Neural-network predictions for real and hypothetical materials.

When rhombohedral Bi2Te2Se(0001) covered by trigonal Ba5Ta4O15(0001) is calculated with ML-r²SCAN+rVV10 with HSE06 band edges, the valence offset (film less substrate) is -0.93 eV.
We ran ML-r²SCAN+rVV10 with HSE06 band edges on tetragonal CaGeN2(100) covered by cubic ZnS(110) and found that its valence offset (film less substrate) is 0.11 eV.
We ran ML-r²SCAN+rVV10 with HSE06 band edges on P21/c SrNb2O6(101) on R-3m CuInO2(01-12) and found that its valence offset (film less substrate) is -2.50 eV.
We ran ML-r²SCAN+rVV10 with HSE06 band edges on rhombohedral NaLuS2(10-14) covered by cubic CaO(100) and found that its valence offset (film less substrate) is -1.23 eV.
We ran ML-r²SCAN+rVV10 with HSE06 band edges on cubic SrTe(100) covered by rhombohedral FeBO3(0001) and found that its valence offset (film less substrate) is -2.80 eV.
We ran ML-r²SCAN+rVV10 with HSE06 band edges on trigonal Ge2Sb2Te5(0001) covered by trigonal AgScSe2(10-10) and found that its valence offset (film less substrate) is -0.69 eV.
When Fm-3m SrCl2(110) on Fd-3m Ca2Ta2O7(110) is calculated with ML-r²SCAN+rVV10 with HSE06 band edges, the valence offset (film less substrate) is -1.43 eV.
We ran ML-r²SCAN+rVV10 with HSE06 band edges on tetragonal LaCuOS(101) covered by cubic BeTe(110) and found that its valence offset (film less substrate) is 0.13 eV.
When P63/mmc InSe(0001) on Pna21 CdP2(110), fit 3 is calculated with ML-r²SCAN+rVV10 with HSE06 band edges, the valence offset (film less substrate) is -0.78 eV.
When rhombohedral NaNO3(10-14) covered by tetragonal ZnF2(100) is calculated with ML-r²SCAN+rVV10 with HSE06 band edges, the valence offset (film less substrate) is -1.22 eV.
When tetragonal TeO2(101) covered by monoclinic SrGa4O7(100) is calculated with ML-r²SCAN+rVV10 with HSE06 band edges, the valence offset (film less substrate) is -0.32 eV.
We ran ML-r²SCAN+rVV10 with HSE06 band edges on tetragonal InGaP2(001) [zincblende (100)] covered by cubic LiI(100) and found that its valence offset (film less substrate) is -1.40 eV.
We ran ML-r²SCAN+rVV10 with HSE06 band edges on orthorhombic KCuO2(010) covered by cubic BaS(100) and found that its valence offset (film less substrate) is 0.95 eV.
We ran ML-r²SCAN+rVV10 with HSE06 band edges on Fm-3m NaBr(100) on I-42m Zr3GeO8(101) and found that its valence offset (film less substrate) is 0.60 eV.
We ran ML-r²SCAN+rVV10 with HSE06 band edges on hexagonal CuI(10-10) covered by rhombohedral Bi2Se3(0001) and found that its valence offset (film less substrate) is -0.57 eV.
We ran ML-r²SCAN+rVV10 with HSE06 band edges on orthorhombic CaTiO3(010) covered by tetragonal Ba2OTe(001), lattice match 3 and found that its valence offset (film less substrate) is 2.48 eV.
When cubic SrTiO3(110) covered by cubic SrCl2(111), lattice match 2 is calculated with ML-r²SCAN+rVV10 with HSE06 band edges, the valence offset (film less substrate) is -0.55 eV.
We ran ML-r²SCAN+rVV10 with HSE06 band edges on orthorhombic Ca2SiO4(010) covered by cubic ZrO2(110) and found that its valence offset (film less substrate) is 0.36 eV.
We ran ML-r²SCAN+rVV10 with HSE06 band edges on orthorhombic GdScO3(100) covered by cubic BaF2(110) (remark: 4f levels left out) and found that its valence offset (film less substrate) is -3.21 eV.
We ran ML-r²SCAN+rVV10 with HSE06 band edges on I-42m Ag2ZnSnS4(001) on I-4 Cu2ZnSnS4(100) and found that its valence offset (film less substrate) is 0.70 eV.
When orthorhombic SiSe2(110) covered by cubic PbTe(100) is calculated with ML-r²SCAN+rVV10 with HSE06 band edges, the valence offset (film less substrate) is 1.70 eV.
When orthorhombic AlGaN2(100) [wurtzite (11-20)] covered by tetragonal AlInAs2(100) [zincblende (110)] is calculated with ML-r²SCAN+rVV10 with HSE06 band edges, the valence offset (film less substrate) is 1.75 eV.
We ran ML-r²SCAN+rVV10 with HSE06 band edges on tetragonal Ca2ZnN2(001) covered by cubic PbSe(100) and found that its valence offset (film less substrate) is -0.17 eV.
When rhombohedral Al2O3(01-12) covered by cubic MgO(100) is calculated with ML-r²SCAN+rVV10 with HSE06 band edges, the valence offset (film less substrate) is 0.17 eV.
When P4mm PbTiO3(100) on R-3m RbLaO2(10-14) is calculated with ML-r²SCAN+rVV10 with HSE06 band edges, the valence offset (film less substrate) is 0.84 eV.
We ran ML-r²SCAN+rVV10 with HSE06 band edges on P31c Si3N4(10-10) on F-43m BP(110) and found that its valence offset (film less substrate) is -1.60 eV.
When R-3c NaNO3(10-11) on F-43m ZnS(100), fit 2 is calculated with ML-r²SCAN+rVV10 with HSE06 band edges, the valence offset (film less substrate) is -2.49 eV.
When orthorhombic Sc2S3(001) covered by tetragonal MgF2(100) is calculated with ML-r²SCAN+rVV10 with HSE06 band edges, the valence offset (film less substrate) is -5.43 eV.
We ran ML-r²SCAN+rVV10 with HSE06 band edges on cubic Y2Ti2O7(110) covered by tetragonal AlInAs2(100) [zincblende (110)] and found that its valence offset (film less substrate) is 3.17 eV.
When cubic Cu2O(111) covered by rhombohedral Sr3P2O8(0001) is calculated with ML-r²SCAN+rVV10 with HSE06 band edges, the valence offset (film less substrate) is -2.45 eV.
When tetragonal AgAlTe2(110) covered by tetragonal MgF2(110) is calculated with ML-r²SCAN+rVV10 with HSE06 band edges, the valence offset (film less substrate) is -6.12 eV.
We ran ML-r²SCAN+rVV10 with HSE06 band edges on cubic GeTe(110) covered by cubic BaSnO3(110), lattice match 2 and found that its valence offset (film less substrate) is -3.26 eV.